We used a machine-learned model to estimate what the named method would give for every value below; these are not calculations or measurements. Some random noise has been added.

In this work, the interfacial segregation energy (energy at the preferred interface site, taking the semiconductor interior as zero) for Cu at an interstitial site located at the Si(001)/amorphous ScTaO4 boundary (remark: an idealized interface; a learned potential made the glass) at the estimated r2SCAN level is -0.3 eV.
The entry for the nearest-neighbour pair of Zn on a host lattice site and substitutional Au on the Ge site in germanium (remark: all defects neutral) records the estimated HSE06 defect-defect binding energy as 0.9 eV.
The estimated r2SCAN value of the interface segregation energy for substitutional In on the Si site in the interfacial region of amorphous Al2O3/Si3Ge(001) (remark: an idealized interface; a learned potential made the glass) is -1.2 eV.
Estimated r2SCAN | an interface between TiSi and SiGe(110) containing B at a site normally held by Si (remark: an idealized interface) | interface segregation energy (lowest-energy interface site minus semiconductor bulk site) | about -1.3 eV
Here the neutral-pair binding energy for one Cl atom adsorbed on the sheet in the first coordination shell of an added Cr atom on top of the layer in monolayer WS2 is given by estimated HSE06 as 4.5 eV.
